Estimated by a model fitted to DFT

α-quartz SiO2 [P3221], Na_Si-Li_i pair by surrogate HSE06 (remark: shallow levels aren't counted) => E_C − ε(0/-1) 5.48 eV